# Values estimated by a neural network for materials that may not exist

We ran ML-DFT (r2SCAN) on CaBe4CN2 (space group No. 164) and found that its shear modulus is 150 GPa. We ran an ML model of a dielectric-dependent hybrid+SOC on the interface of β-(Al0.625Ga0.375)2O3 with β-Al0.5In0.25Ga1.25O3 on β-AlGaO3(001) (remark: this method failed a lab check) and found that its electron barrier from the first layer into the second is -1.05 eV. We ran ML-r²SCAN on a learned potential's paths on W migration by the vacancy mechanism in BaSnW2O8 (space group P21) (charge: 2, path: the easiest) and found that its migration barrier is 2.26 eV. When the interface of ZnO with Mg0.0625Cd0.125Hg0.8125O on In0.3125Ga0.6875N(0001) is calculated with ML-HSE06+SOC (remark: this method failed a lab check), the electron barrier from the first layer into the second is -1.01 eV. When SnIn2S4 (space group No. 227) is calculated with ML-HSE06 with spin-orbit coupling where it matters, over all directions, the mean electron mass is 0.41 electron masses. We ran ML-r²SCAN+rVV10 on Fddd Sc2Se3(001)/P21/c As2Se3(010), fit 2 (remark: this method failed a lab check) and found that its work of separation is 0.38 J/m². When CeAgTeO (space group No. 166) is calculated with ML-r²SCAN+rVV10, the hole mass is 6.9 m_e. When VNi6Pd (space group P4/mmm) is calculated with ML-DFT (r2SCAN), the energy of formation is -0.08 eV per atom. We ran ML-DFT (r2SCAN) on Rb3Bi(AsO4)2 (space group No. 164) and found that its shear modulus is 25.3 GPa. We ran ML-DFT (r2SCAN) on YScO4 (space group No. 109) and found that its static permittivity is 18.5. We ran ML-r²SCAN+rVV10 with HSE06 band edges on nitrogen replacing sulfur in ordered CdSe0.75S0.25 (space group No. 31) (remark: further charges may be stable) and found that its transition level above valence band (0/-1) is 0.31 eV. We ran ML-HSE06+SOC on the interface of Hg0.0625Zn0.3125Mg0.625S with Zn0.8125Mg0.1875S0.375Te0.625 on GaAs(001) (remark: this method failed a lab check) and found that its hole barrier from the first layer into the second is -1.77 eV. When the (2 1 1) face of ZrNbIr2 (space group No. 225) is calculated with ML-r²SCAN+rVV10, the work function is 3.97 eV. When a Sn3Cr/a-HfO2 gate stack is calculated with ML-DFT (r2SCAN) (remark: a learned potential made the glass), the unrelaxed work of separation is 0.57 J/m². When Li7O3 (space group No. 166) is calculated with ML-DFT (r2SCAN), the energy of formation is -1.70 eV per atom. We ran ML-hybrid DFT (HSE06) on melt-quenched amorphous As28Ge21S51 (remark: a learned potential made the glass) and found that its predicted gap without tail states is 2.48 eV. When dilute-limit Ag incorporation in lanthanum (La) (space group No. 194) is calculated with ML-DFT (r2SCAN), the heat of solution from its element is -0.03 eV. When TiLaO(PO4) (space group No. 156) is calculated with ML-hybrid DFT (HSE06), the predicted band gap is 2.28 eV. When an a-Nb0.7Er0.3O2.2/GaN gate stack is calculated with ML-r²SCAN with hybrid band edges (remark: a learned potential made the glass; this method failed a lab check; 4f levels left out), the electron barrier is 0.97 eV. We ran ML-DFT (r2SCAN) on a-B28Ga14Ta58 (remark: a learned potential made the glass) and found that its formation energy is -0.21 eV/atom. When Mg4Ag11Be (space group No. 38) is calculated with ML-DFT (r2SCAN), the bulk modulus is 87 GPa. When La6Co2Sn (space group No. 12) is calculated with ML-DFT (r2SCAN), the energy of formation is -0.24 eV per atom. When La4Sc6P5S5 (space group R-3m) is calculated with ML-r²SCAN+rVV10, from the Fermi surface, the mean plasma frequency is 4.04 eV. When an amorphous SiO2/HfO2 stack with an oxide layer whose cations are 50% barium and 50% indium is calculated with ML-DFT (r2SCAN) (remark: a learned potential made the glass; this method failed a lab check; the HfO2 is largely crystalline), the threshold shift is -0.909 V. We ran ML-r²SCAN+rVV10 on the (10-12) face of Ra2As2O6 (space group No. 157) and found that its surface energy is 0.53 J/m². We ran ML-HSE06+SOC on the interface of Hg0.25Zn0.75S0.1875Se0.8125 with Hg0.125Zn0.875S0.0625Se0.9375 on Si(110) (remark: this method failed a lab check) and found that its hole barrier from the first layer into the second is 0.06 eV. We ran ML-r²SCAN with HSE06 band edges on thulium replacing silver in silver indium sulfide (AgInS2) (space group No. 122) (in the growth limit that most favours this defect) (remark: further charges may be stable) and found that its formation energy with Fermi level in mid gap is 1.21 eV. We ran ML-r²SCAN with HSE06 band edges on the carbon vacancy in ordered Sr0.5Ca0.5CS3 (space group No. 26) (remark: further charges may be stable) and found that its transition level above valence band (+1/0) is 0.67 eV. When the (2 1 0) face of cesium cyclopentadienide (C5H5Cs) (space group No. 62) is calculated with ML-DFT (r2SCAN), the ionization potential is 4.99 eV. We ran ML-r²SCAN+rVV10 on melt-quenched amorphous Zn0.83Si0.17O1.17 (remark: a learned potential made the glass) and found that its density is 4.87 g/cm³. We ran ML-DFT (r2SCAN) on O-terminated diamond(001) covered by PtSn2 and found that its interface energy is -1.40 J/m². When an Os(0001) contact to 1L SnSe is calculated with ML-r²SCAN+rVV10 with HSE06 band edges (remark: this method failed a lab check), the electron barrier is 0.72 eV.